Surrogate-model predictions

Crystal; Method; Remark; Result
Pm-3m TiIr3(100) on I-42d CuAlS2(110); estimated r²SCAN+rVV10; this method failed a lab check: work of separation; work of separation per unit area 2.33 J m⁻²
trigonal Ni2In3(0001) on tetragonal La2BiO2(101); estimated r²SCAN+rVV10; -; work of separation per unit area 1.44 J m⁻²
cubic NiSi2(110) on tetragonal CuBS2(101); estimated r²SCAN+rVV10; this method failed a lab check: work of separation; work of separation per unit area 1.29 J m⁻²
I-43d Y2C3(100) on P-6m2 NbN(10-10); estimated r²SCAN+rVV10; -; work of separation per unit area 2.04 J m⁻²
trigonal Ag2F(10-10) on tetragonal Ta2Si(211); estimated r²SCAN+rVV10; -; work of separation per unit area 2.75 J m⁻²
trigonal MgCl2(0001) on cubic K2Te(111); estimated r²SCAN+rVV10; -; work of separation per unit area 0.15 J m⁻²
orthorhombic Co2Si(100) on trigonal CaMg2N2(10-11); estimated r²SCAN+rVV10; this method failed a lab check: work of separation; work of separation per unit area 2.58 J m⁻²
Cmcm FeAl6(111) on Fm-3m KI(100); estimated r²SCAN+rVV10; this method failed a lab check: work of separation; work of separation per unit area 0.33 J m⁻²
hexagonal NbGe2(10-10) on cubic Lu2Ti2O7(110); estimated r²SCAN+rVV10; this method failed a lab check: work of separation; work of separation per unit area 1.48 J m⁻²
hexagonal LaGa2(0001) on tetragonal TiSb2(110); estimated r²SCAN+rVV10; -; work of separation per unit area 2.15 J m⁻²
cubic NaF(100) on cubic RbI(100); estimated r²SCAN+rVV10; -; work of separation per unit area 0.22 J m⁻²
cubic ScSe(100) on cubic LuIr2(111); estimated r²SCAN+rVV10; -; work of separation per unit area 2.67 J m⁻²
P42/mnm IrO2(100) on P-1 CaGe2O5(010); estimated r²SCAN+rVV10; this method failed a lab check: work of separation; work of separation per unit area 1.62 J m⁻²
cubic Cs2TeBr6(100) on tetragonal ZnGa2Se4(100); estimated r²SCAN+rVV10; -; work of separation per unit area 0.16 J m⁻²
orthorhombic ZrSi2(010) on cubic Ge(110); estimated r²SCAN+rVV10; this method failed a lab check: work of separation; work of separation per unit area 2.5 J m⁻²
cubic PaN(100) on tetragonal ZnGa2Se4(100); estimated r²SCAN+rVV10; this method failed a lab check: work of separation; work of separation per unit area 1.13 J m⁻²
tetragonal Ta4N5(001) on cubic ScPt(110); estimated r²SCAN+rVV10; -; work of separation per unit area 2.3 J m⁻²
cubic Co2MnSi(111) on hexagonal ThNi2(0001); estimated r²SCAN+rVV10; -; work of separation per unit area 5.08 J m⁻²
I4/mmm Bi2O2Te(101) on Fm-3m CdF2(111); estimated r²SCAN+rVV10; -; work of separation per unit area 0.55 J m⁻²
hexagonal Ti3AlC2(0001) on orthorhombic Ir2Si(010); estimated r²SCAN+rVV10; -; work of separation per unit area 5.67 J m⁻²
cubic Nb(111) on trigonal MgBe2N2(0001); estimated r²SCAN+rVV10; this method failed a lab check: work of separation; work of separation per unit area 1.89 J m⁻²
cubic Tl2PtCl6(110) on orthorhombic Sb2S3(100); estimated r²SCAN+rVV10; -; work of separation per unit area 0.2 J m⁻²
cubic LiZn(111) on tetragonal Dy2O2Te(103); estimated r²SCAN+rVV10; this method failed a lab check: work of separation; work of separation per unit area 0.96 J m⁻²
Pnnm CrB4(001) on I41/amd CaCrO4(101); estimated r²SCAN+rVV10; this method failed a lab check: work of separation; work of separation per unit area 1.31 J m⁻²
Fm-3m Ag(110) on P63/mmc Li3P(10-10); estimated r²SCAN+rVV10; this method failed a lab check: work of separation; work of separation per unit area 1.03 J m⁻²
hexagonal Nb2AlC(0001) on tetragonal Cu2CdSiTe4(103); estimated r²SCAN+rVV10; this method failed a lab check: work of separation; work of separation per unit area 2.97 J m⁻²
In2O3(11−20) (corundum type)/Zr(0001) interface; estimated r²SCAN+rVV10; this method failed a lab check: a work of adhesion's change between two substrates; interface separation energy 5.1 J m⁻²
orthorhombic W2C(010) on orthorhombic GeF2(101); estimated r²SCAN+rVV10; this method failed a lab check: work of separation; work of separation per unit area 2.24 J m⁻²
cubic Pb(111) on rhombohedral Sr3P2O8(0001); estimated r²SCAN+rVV10; this method failed a lab check: work of separation; work of separation per unit area 0.34 J m⁻²
cubic YRh2(100) on hexagonal CrSb(10-10); estimated r²SCAN+rVV10; -; work of separation per unit area 2.86 J m⁻²
cubic Ta(100) on cubic FeRh(110); estimated r²SCAN+rVV10; -; work of separation per unit area 4 J m⁻²
hexagonal TaS2(0001) on cubic K2Te(110); estimated r²SCAN+rVV10; this method failed a lab check: work of separation; work of separation per unit area 0.45 J m⁻²